Surrogate-model predictions for known or invented materials

[ML-r²SCAN] Ni2MgAl3 in P4/mmm: Debye temperature TD = 490 K
[ML-r²SCAN] Cu2MgTiPo4 in I-42m: max. longitudinal piezo coefficient d = 3 pC/N
[ML-r²SCAN] intermetallic NdFe2In2 in I4/mmm: longitudinal acoustic velocity = 3.9 km s⁻¹
[ML-r²SCAN] KMnSb in P4/nmm: vib. free energy (100 K) = 16 meV/atom
[ML-r²SCAN] Mg2MnWN4 in Pmma: estimated Eg^dir = 0.7 eV
[ML-r²SCAN with HSE06 band edges] delafossite KErSe2, selenium interstitial (Se_i), under the most favorable growth conditions for the defect (remark: further charges may be stable): defect formation energy at the valence band maximum (q = 0) = 1.8 eV
[ML-r²SCAN] Pb3Ru3O10 (lead ruthenium oxide) in I41/amd: degree of spin polarisation at the Fermi energy = 4 %
[ML-r²SCAN] La2AgSbS5 in Cmc21: maximum effective transverse piezoelectric coefficient e31,f = 1.2 C/m2